These calculated values have been blurred a little, so none is exact

Task: estimate the approximate HSE06 result for F occupying one O site next to Ca occupying one Y site in cubic Y2O3 [Ia-3] (remark: a level of Ca_Y–F_O(-1) may be missing).
Answer: location of ε(0/-1) above the valence band edge 5.17 eV

Task: estimate the approximate HSE06 result for the Ti-on-Ga substitution next to Hf at a site normally held by Ga in β-Ga2O3.
Answer: ε(+2/+1) − E_V 3.06 eV

Q: What does approximate HSE06 give for the 1NN complex of the C-on-Ge substitution with one N atom in place of a host Ge atom in diamond-cubic Ge?
A: The -1/-2 level, VBM-referenced is 0.88 eV.

Task: estimate the approximate HSE06 result for an O interstitial beside a S atom occupying an O site in monoclinic HfO2 (remark: S_O–O_i(+6) has rearranged away from the named sites; S_O–O_i(+6) may not be converged; S_O–O_i(+4) has rearranged away from the named sites).
Answer: transition level above valence band (+6/+4) 0.7 eV